| formula | space group | system | method | ionization energy [eV] |
|---|---|---|---|---|
| Ag2(NO3)Cl | Pnma | (210) surface, from the bulk band edges | ML-DFT-r2SCAN | 6.43 |
| Ag2Cu3(P2O7)2 | P-1, no. 2 | (001) facet, from the bulk band edges | ML-r²SCAN+U | 6.70 |
| YCu4S3 | C2/m, no. 12 | (100) facet, from the bulk band edges | ML-DFT-r2SCAN | 4.66 |
| AgZnF3 | P2_1/c, no. 14 | (010) facet, from the bulk band edges | ML-DFT-HSE06 | 7.89 |
| RbLi3GeO4 | P-1, no. 2 | (001) facet, from the bulk band edges | ML-DFT-r2SCAN | 4.80 |
| PdTiF6 | R-3, no. 148 | (0001) facet, from the bulk band edges | ML-DFT-r2SCAN | 8.60 |
| MgAlPO | Pna2_1, no. 33 | (010) facet, from the bulk band edges | ML-DFT-r2SCAN | 4.96 |
| Ca3SbAs | Pnma | (001) surface, from the bulk band edges | ML-r²SCAN+rVV10 | 2.99 |
| Na4Mg6Be3Pt2S15 | P2_1, no. 4 | (101) facet, from the bulk band edges | ML-DFT-HSE06 | 6.13 |
| Al2HfO5 | Cmcm | (310) surface, from the bulk band edges | ML-DFT-r2SCAN | 7.15 |
| K2PbV2O8 | R-3m | (01-12) surface, from the bulk band edges | ML-DFT-HSE06 | 8.20 |
| V3Cr8Ge6As9O48 | P-1, no. 2 | (01-1) facet, from the bulk band edges | ML-DFT-HSE06 | 7.17 |
| Na3CeY2Se6 | C2/m, no. 12 | (13-1) facet, from the bulk band edges | ML-DFT-HSE06 | 4.82 |
| Ga4SbAsP2 | I-4, no. 82 | (210) facet, from the bulk band edges | ML-DFT-HSE06 | 5.21 |
| Li2Hf2BeN4 | P6_3/mmc, no. 194 | (11-24) facet, from the bulk band edges | ML-DFT-r2SCAN | 4.08 |
| indium(III) fluoride | Pm-3m, no. 221 | (100) facet, from the bulk band edges | ML-DFT-HSE06 | 12.06 |
| Na2MgP2C | P4/mbm | (311) surface, from the bulk band edges | ML-DFT-HSE06 | 3.80 |
| Li2SnCO4 | Pmn2_1, no. 31 | (110) facet, from the bulk band edges | ML-DFT-HSE06 | 5.87 |
| Ru(SO3)F | P2_1/c, no. 14 | (001) facet, from the bulk band edges | ML-DFT-HSE06 | 7.20 |
| EuCl2·2H2O | C2/c, no. 15 | (021) facet, from the bulk band edges | ML-DFT-HSE06 | 4.98 |
| C7H10O6 | P2_1, no. 4 | (001) facet, from the bulk band edges | ML-DFT-r2SCAN | 6.42 |
| Sr2CoUO6 | Fm-3m, no. 225 | (111) facet, from the bulk band edges | ML-r²SCAN+U | 4.28 |
| Cu2In2Ge4O13 | P2_1/m, no. 11 | (001) facet, from the bulk band edges | ML-DFT-HSE06 | 9.17 |
| Ca2Sn3O8 | C2/m | (010) surface, from the bulk band edges | ML-DFT-HSE06 | 7.35 |
| ZnP2Se4 | R-3 | (02-21) surface, from the bulk band edges | ML-DFT-HSE06 | 5.99 |
| Ba4TiMnO10 | Pmm2, no. 25 | (010) facet, from the bulk band edges | ML-DFT-r2SCAN | 4.18 |
| K3LiSi4 | Pnma | (210) surface, from the bulk band edges | ML-DFT-HSE06 | 3.07 |
| bismuth fluoride | R-3c, no. 167 | (10-11) facet, from the bulk band edges | ML-DFT-HSE06 | 8.07 |
| FeNi3O6 | C2/m | (100) surface, from the bulk band edges | ML-DFT-r2SCAN | 5.92 |
| GdGa2Si9N15 | Pmm2, no. 25 | (103) facet, from the bulk band edges | ML-DFT-r2SCAN | 5.73 |
| calcium metavanadate | P-1, no. 2 | (101) facet, from the bulk band edges | ML-DFT-r2SCAN | 8.07 |
| Sr5Y6O14 | P2_1/c, no. 14 | (001) facet, from the bulk band edges | ML-DFT-r2SCAN | 4.54 |